- Ge3 Mn4 O16 Pd1 [P2_12_12, #18], Mn–Pd exchange defect, charge: 0: ML-r2SCAN+U energy to exchange two nearby atoms 0.01 eV
- amorphous Si23.1La7.7Ti5.9O50.6N12.7: ML-r2SCAN (remark: a learned potential made the glass) predicted gap with tail states 2.46 eV
- Cr1 O48 Ti23 [Pmmm, #47]: ML-r2SCAN+U bulk modulus 226 GPa
- ThSiPO2N3 [P21/c]: ML-r2SCAN mean electron mass 5.4 m_e